Machine-learning estimates, not calculations

| Crystal | System | Theory | Remark | Transition level above valence band (-1/-2) [eV] |
|---|---|---|---|---|
| 4H-SiC | In dopant on a C site complexed with N in an interstitial position | ML-HSE06 | shallow levels aren't counted | 2.64 |